Machine-learning estimates, not calculations

[ML-predicted HSE06] zinc-blende indium phosphide (F-43m), Ag atom occupying an In lattice site complexed with a Ga atom occupying an In lattice site: binding energy E_b (> 0 is attractive) for (Ag_{In}-Ga_{In})²⁻ from Ag_{In}²⁻ + Ga_{In}⁰ = -0.01 eV
[estimated HSE06] hexagonal boron nitride, Hf atom occupying a B lattice site complexed with a La atom occupying a B lattice site: binding energy E_b (> 0 is attractive) for (Hf_{B}-La_{B})⁻ from Hf_{B}⁻ + La_{B}⁰ = 1.23 eV
[ML-predicted HSE06] wurtzite GaN (P63mc), S on N's site next to Sr on Ga's site: binding energy E_b (> 0 is attractive) for (S_{N}-Sr_{Ga})⁺ from S_{N}⁺ + Sr_{Ga}⁰ = 0.14 eV
[ML-estimated HSE06] monoclinic HfZrO₄ (HZO) (Pc), La atom occupying a Hf lattice site complexed with an interstitial Li atom, an ordered alloy (remark: shallow levels aren't counted): E(0/2−) - E_VBM = 5.24 eV